# Approximate values from a learned model for materials that may not exist (not calculations)

## cobalt(0001) deposited on TaN-terminated ε-Fe2N-structured ditantalum nitride (11−21)
ML-r²SCAN+rVV10 results
remark: this method failed a lab check
work of separation: 4.24 J m⁻²

## Ni$_{3}$Y (R-3m, No. 166), Y–Ni antisite pair, charge: 0
ML-r²SCAN results
antisite pair formation energy (nearby sites): 2.57 eV

## Al$_{2}$B$_{4}$MoO$_{12}$ (P1, No. 1)
ML-PBEsol results
G: 49.0 GPa

## Cu$_{7}$Rh$_{16}$Si (Cm, No. 8), (10-1) surface
ML-r²SCAN results
surface energy γ: 2.28 J m⁻²

## Pd$_{2}$BaTi$_{3}$N$_{2}$ (P3m1, No. 156), (01-11) surface
ML-r²SCAN results
surface energy γ: 1.08 J m⁻²

## amorphous Nb0.9Al0.1O2.4 on Ge
ML-r²SCAN with hybrid band edges results
remark: a learned potential made the glass; this method failed a lab check
conduction band offset (Nb$_{0.9}$Al$_{0.1}$O$_{2.4}$ relative to Ge): 1.08 eV

## SiGe (28.125% Ge)/SiGe (81.25% Ge) heterojunction grown on Ge(110)
ML-HSE06 with spin–orbit coupling results
remark: this method failed a lab check
CBO (Si$_{0.1875}$Ge$_{0.8125}$ − Si$_{0.71875}$Ge$_{0.28125}$): 0.29 eV

## NaTa$_{0.5}$Sb$_{0.5}$O$_{3}$/NaNb$_{0.75}$Sb$_{0.25}$O$_{3}$ heterojunction grown on KTaO$_{3}$(001)
an ML model of a dielectric-dependent hybrid with spin–orbit coupling results
remark: this method failed a lab check
CBO (NaNb$_{0.75}$Sb$_{0.25}$O$_{3}$ − NaTa$_{0.5}$Sb$_{0.5}$O$_{3}$): -1.04 eV

## Al$_{8}$C$_{3}$N$_{4}$ (R3m, No. 160)
ML-r²SCAN results
estimated E$_{g}$: 0.07 eV

## VAl$_{2}$SrO$_{6}$ (Pmc2$_{1}$, No. 26)
ML-r²SCAN+U results
m$_{h}$*: 14.4 m_e

## CoLu/a-HfO$_{2}$
ML-r²SCAN results
remark: a learned potential made the glass; this method failed a lab check
effective work function: 3.38 eV

## Sr$_{2}$OCN$_{2}$ (R-3m, No. 166), T = 300 K
ML-r²SCAN results
isotopically pure lattice thermal conductivity: 4.6 W/(m K)

## Sr3CaO4 (Cmmm), P on O's site
ML-HSE06 results
remark: further charges may be stable
E(0/-1) - E$_{VBM}$: 2.71 eV

## amorphous Ti0.7Ga0.3O1.85 on GaAs
ML-r²SCAN with hybrid band edges results
remark: a learned potential made the glass; this method failed a lab check
conduction band offset (Ti$_{0.7}$Ga$_{0.3}$O$_{1.85}$ relative to GaAs): 0.78 eV

## ordered Ga$_{0.875}$In$_{0.125}$P (F-43m, No. 216), gallium antisite on the indium site, defect formation energy minimized over growth conditions
ML-r²SCAN with HSE06 band edges results
remark: further charges may be stable
defect formation energy at mid-gap: -0.15 eV

## crystalline cadmium/a-HfO$_{2}$
ML-r²SCAN results
remark: a learned potential made the glass; this method failed a lab check
effective work function: 3.98 eV